A fitted model's guesses for possibly hypothetical materials (not calculations)

Within ML-DFT (r2SCAN), Cu5Mo2Ir (space group I4/mmm) is found to have a plasma frequency of 4.81 eV.
V2Co3 (space group I4/mmm) was studied in ML-DFT (r2SCAN), where its plasma frequency equals 3.37 eV.
Ti4CN3 (space group Pm-3m) was studied in ML-r2SCAN, from the Fermi surface, where its average unscreened plasma frequency equals 6.62 eV.
Ca3Rh4Ge16 (space group I4/mmm) was studied in ML-DFT (r2SCAN), where its plasma frequency equals 3.11 eV.